# Machine-learning estimates for known or invented materials (not simulated directly)

compound & symmetry & system & theory & remark & result \\
\hline
rhombohedral DyOF (dysprosium oxide fluoride) & #166 & Hf at the Dy position, in the growth that favours it most & ML-r²SCAN with HSE06 band edges & further charges may be stable & formation energy with Fermi level in mid gap -0.97 eV \\
orthorhombic LaMg2N4Nb & #31 & W at the Nb position, in the growth that favours it most & ML-r²SCAN with HSE06 band edges & further charges may be stable & formation energy with Fermi level in mid gap -0.38 eV \\
monoclinic CsO2Sb & #15 & Ge at the Sb position & an ML model of the study of a defect (r²SCAN+rVV10, against HSE06's band edges, with one trapped carrier's self-interaction removed) & further charges may be stable & defect's formation energy in mid-gap, under the growth that favours it 1.11 eV \\
monoclinic Ag2HgS3SeSn & #8 & P at the S position, in the growth that favours it most & ML-r²SCAN+rVV10 with HSE06 band edges & further charges may be stable & formation energy with Fermi level in mid gap 1.35 eV \\
monoclinic Sc2Si2O7 (scandium pyrosilicate) & #12 & Cr at the Sc position, in the growth that favours it most & ML-r²SCAN with HSE06 band edges & further charges may be stable & formation energy with Fermi level in mid gap 0.62 eV \\
AlGe8As & R3m & interstitial As, in the growth that favours it most & ML-r²SCAN+rVV10 with HSE06 band edges & further charges may be stable & formation energy with Fermi level in mid gap 3.40 eV \\
monoclinic Ga15O32ScZn8 & #14 & Au interstitial defect & an ML model of the study of a defect (r²SCAN, against HSE06's band edges) & further charges may be stable & defect's formation energy in mid-gap, under the growth that favours it 4.63 eV \\
Zn4Te3Se & P-43m & F on Se's site, in the growth that favours it most & ML-r²SCAN+rVV10 with HSE06 band edges & further charges may be stable & formation energy with Fermi level in mid gap 1.58 eV \\
Y2TiO5 & Pnma & N on O's site, in the growth that favours it most & ML-r²SCAN with HSE06 band edges & further charges may be stable & formation energy with Fermi level in mid gap 1.57 eV \\
tetragonal SiC (carborundum) & #136 & Sb at the Si position & an ML model of the study of a defect (r²SCAN, against HSE06's band edges) & further charges may be stable & defect's formation energy in mid-gap, under the growth that favours it 2.87 eV \\
cubic ordered Ga0.25Al0.75N & #215 & Zn at the Ga position, in the growth that favours it most & ML-r²SCAN with HSE06 band edges & further charges may be stable & formation energy with Fermi level in mid gap 1.31 eV \\
Sn3GeO5 & P21 & interstitial Zn & an ML model of the study of a defect (r²SCAN, against HSE06's band edges) & further charges may be stable & defect's formation energy in mid-gap, under the growth that favours it 2.26 eV \\
tetragonal ordered Cd0.5Zn0.5Te & #122 & Te antisite on the Zn site, in the growth that favours it most & ML-r²SCAN+rVV10 with HSE06 band edges & further charges may be stable & formation energy with Fermi level in mid gap 1.65 eV \\
Be4Se3S & Pmn21 & H on S's site, in the growth that favours it most & ML-r²SCAN+rVV10 with HSE06 band edges & further charges may be stable & formation energy with Fermi level in mid gap 2.03 eV \\
tetragonal AgBaFTe & #129 & Ba monovacancy, in the growth that favours it most & ML-r²SCAN+rVV10 with HSE06 band edges & further charges may be stable & formation energy with Fermi level in mid gap -0.20 eV \\
monoclinic ordered Sn0.75Ge0.25Se & #6 & P interstitial defect, in the growth that favours it most & ML-r²SCAN+rVV10 with HSE06 band edges & further charges may be stable & formation energy with Fermi level in mid gap 1.83 eV \\